compound; method; remark; electron barrier [eV]
Sc3FeC4 on GaN(10-10); ML-r²SCAN with HSE06 band edges; this method failed a lab check; 1.1
MgY/ZnTe(001) interface; ML-r²SCAN with HSE06 band edges; this method failed a lab check; 0.8
NiSb2/α-Ga2O3(0001) interface; ML-r²SCAN with HSE06 band edges; this method failed a lab check; 1.8
PdGa/InGaAs2(110) interface; ML-r²SCAN with HSE06 band edges; this method failed a lab check; 0.0